Estimated by a model fitted to DFT

According to surrogate r2SCAN+rVV10, a hexagonal vanadium aluminum carbide (0001)/monoclinic tin niobate (001) junction (remark: this method failed a lab check: work of separation) has an interfacial work of separation of 2.74 J/m^2.
According to surrogate r2SCAN+rVV10, P41212 MgAs4(100) on I-42m Cu2WS4(001) has an interfacial work of separation of 0.22 J/m^2.
At the surrogate r2SCAN+rVV10 level, a tetragonal La2Pd2O5(100)/monoclinic Ag2SiS3(10-1) junction shows an interfacial work of separation of 0.91 J/m^2.
At the surrogate r2SCAN+rVV10 level, a hexagonal thallium(0001)/cubic lithium chloride (100) junction (remark: this method failed a lab check: work of separation) shows an interfacial work of separation of 0.3 J/m^2.